Output of a DFT surrogate for known or invented materials (not simulated directly)

At the ML-DFT (r2SCAN) level, Sn and Mn on each other's sites in MnSn intermetallic (P213, no. 198) (charge: 0) shows a defect formation energy E_form of a closely spaced antisite pair of 1.12 eV. According to ML-DFT (r2SCAN), Ga and Dy on each other's sites in Dy3Ga2 (I4/mcm) (charge: 0) has a defect formation energy E_form of a closely spaced antisite pair of 3.07 eV. According to ML-DFT (r2SCAN), B and Co on each other's sites in Ga2Co5B3N10 (P1) (charge: 0) has a defect formation energy E_form of a closely spaced antisite pair of 1.24 eV. According to ML-DFT (r2SCAN), Ge and Zn on each other's sites in strontium zinc germanide (Sr2Zn6Ge3) (P-62m, no. 189) (charge: 0) has a defect formation energy E_form of a closely spaced antisite pair of 0.68 eV.